Learned estimates of DFT results for materials that may not exist (not calculations).

With ML-r2SCAN+rVV10 with HSE06 band edges, we obtain for a P63/mmc Hf(10-11)/P42/mnm SnO2(100) stack (remark: this method failed a lab check) an electron barrier of -0.68 eV.

Calculations on Al4CON2 [I-42m] with ML-HSE yield a predicted band gap of 3.06 eV.

Calculations on a strontium-on-silver substitution in monoclinic rubidium silver sulfide (Rb2Ag4S3) [C2/m] with ML-HSE (remark: further charges may be stable) yield a transition level above valence band (+1/0) of 0.88 eV.

With ML-r2SCAN+U+rVV10, we obtain for rhombohedral cesium cobalt palladium bromide (CsCo2PdBr8) [R-3] a hole mass of 4.4 m_e.

Calculations on BL In2Te5 (SG #15) with ML-r2SCAN+rVV10 (remark: this method failed a lab check) yield a work of separation of 0.283 J/m².

Calculations on the (-121) face of triclinic calcium tantalum vanadium nitride (Ca4TaVN6) [P-1] (from the bulk band edges) with ML-r²SCAN yield an ionization potential of 3.26 eV.

Calculations on the junction between β-Al0.75In0.5Ga0.75O3 and β-Al0.25In0.25Ga1.5O3, strained to β-Ga2O3 (010) with an ML model of a dielectric-dependent hybrid+SOC (remark: this method failed a lab check) yield a hole barrier from the first layer into the second of 0.03 eV.

Calculations on a sulfur-on-phosphorus substitution in monoclinic barium phosphide (BaP3) [C2/m] with ML-r2SCAN+rVV10 with HSE06 band edges (remark: further charges may be stable) yield a transition level above valence band (+1/0) of 0.79 eV.